Formula & Space group & Method & ν \\
\hline
tetragonal Ga3Ti2 & P4/m, No. 83 & ML-r²SCAN & 0.230 \\
monoclinic AgGa3Y3 & C2/m, No. 12 & ML-r²SCAN & 0.241 \\
Y3Tl2PdZn3 & P-62m & ML-r²SCAN & 0.299 \\
monoclinic C12H6O2F4 & C2, No. 5 & ML-r2SCAN+rVV10 & 0.318 \\
orthorhombic Cs3Fe2Se4 & Fdd2, No. 43 & ML-r2SCAN+U & 0.299 \\
monoclinic C4In4Nb4Ni2Sb & Pm, No. 6 & ML-r²SCAN & 0.276 \\
trigonal Al2Fe2Pt3SiSr4 & P-3m1, No. 164 & ML-r²SCAN & 0.308 \\
tetragonal BaCd4Mg12O20Sr3 & I-4, No. 82 & ML-r²SCAN & 0.297 \\